Estimates for ideal, clean interfaces

compound & method & remark & work of separation [J/m²] \\
\hline
ZrB₂(101̄1) deposited on InAs(110) & ML-predicted r²SCAN+rVV10 & this method failed a lab check: work of separation & 1.65 \\
AgCuS(010) deposited on CsCl(100) & ML-predicted r²SCAN+rVV10 & - & 0.47 \\
PtGe(001) deposited on ScAs(100) & ML-predicted r²SCAN+rVV10 & - & 1.28 \\
La₄Ti₃O₁₂(011̄2) deposited on PdF₄(010) & ML-predicted r²SCAN+rVV10 & - & 1.79 \\
Rb₂O(110) deposited on Ba₂HfS₄(001) & ML-predicted r²SCAN+rVV10 & - & 0.59 \\
TiN(001) in contact with wolframite-type InTaO₄(010) & ML-predicted r²SCAN+rVV10 & this method failed a lab check: a work of adhesion's change between two substrates & 1.39 \\
C2/m BaBiO3(10-1) on F-43m BeSe(110) & ML-predicted r²SCAN+rVV10 & - & 1.47 \\
AgMg(110) in contact with scheelite-type SrMoO₄(112) & ML-predicted r²SCAN+rVV10 & this method failed a lab check: a work of adhesion's change between two substrates & 0.74 \\
GaS(0001) deposited on BaF₂(110) & ML-predicted r²SCAN+rVV10 & - & 0.24 \\
Cu₂HgSiTe₄(001) deposited on Ba₃TiS₅(001) & ML-predicted r²SCAN+rVV10 & - & 0.75 \\
W(110) in contact with C40-type VSi₂(0001) & ML-predicted r²SCAN+rVV10 & this method has passed no lab check, and failed one on pairs that react & 5.36 \\
LaOCl(001) deposited on Cu₂S(101) & ML-predicted r²SCAN+rVV10 & - & 0.33 \\
Ag(111) in contact with Sc-terminated aluminium diboride-type ScB₂(112̄1) & ML-predicted r²SCAN+rVV10 & this method has passed no lab check, and failed one on pairs that react & 1.75 \\
VB₂(101̄2) deposited on SnO₂(110) & ML-predicted r²SCAN+rVV10 & this method failed a lab check: work of separation & 2.67 \\
LaRu₂(100) deposited on tetragonal MoO₂(100) & ML-predicted r²SCAN+rVV10 & - & 2.27 \\
Au(111) deposited on Ti₃AlC(111) & ML-predicted r²SCAN+rVV10 & - & 4.13 \\
Na₂S₅(001) deposited on Cu₃TaS₄(100) & ML-predicted r²SCAN+rVV10 & - & 0.58 \\
Y₂BiO₂(101) deposited on Fe(111) & ML-predicted r²SCAN+rVV10 & - & 1.79 \\
RbHoSe₂(0001) deposited on UO₂F₂(0001) & ML-predicted r²SCAN+rVV10 & - & 0.4 \\
BaF₂(110) deposited on CuGaSe₂(110) & ML-predicted r²SCAN+rVV10 & - & 0.41 \\
LaOBr(001) deposited on VFeSb(110) & ML-predicted r²SCAN+rVV10 & - & 0.41 \\
Ta₂C(011̄1) deposited on Co₂AlSi₂(011̄1) & ML-predicted r²SCAN+rVV10 & - & 3.48 \\
ZrRu(100) deposited on CoSi(100) & ML-predicted r²SCAN+rVV10 & - & 4 \\
Sr₂Sn(001) deposited on NdScO₃(100) & ML-predicted r²SCAN+rVV10 & - & 1.08 \\